# Predictions of a model fitted to DFT for materials that may not exist

ML-r2SCAN with HSE06 band edges run on Bi2Al4O9 [Pbam], Sn on Bi's site, in the growth that favours it most (remark: further charges may be stable) finished: energy of defect formation with the Fermi level at the gap centre = 1.52 eV
ML-r2SCAN+rVV10 with HSE06 band edges run on SnS₂ [P-3m1, no. 164], H interstitial, growth conditions most conducive to defect formation (remark: further charges may be stable) finished: energy of defect formation with the Fermi level at the gap centre = 0.63 eV
ML-r2SCAN with HSE06 band edges run on WO₂ [Fm-3m, no. 225], Al interstitial, growth conditions most conducive to defect formation (remark: further charges may be stable) finished: energy of defect formation with the Fermi level at the gap centre = 5.10 eV
an ML model of the study of a defect (r2SCAN+rVV10, against HSE06's band edges) run on ordered Ga₀.₂₅Al₀.₇₅Sb [P-43m, no. 215], Fe substituting for Al (remark: further charges may be stable) finished: energy of formation of the defect with the Fermi energy at the gap centre, in the growth limit that favours it = 1.45 eV